Properties predicted by machine learning for real and hypothetical materials:

RbBa2Hf2TaO9 in Cmcm, Si on Ta's site, in the growth that favours it most | ML-r2SCAN with HSE06 band edges (remark: further charges may be stable) | E_form (EF at midgap): 1.49 eV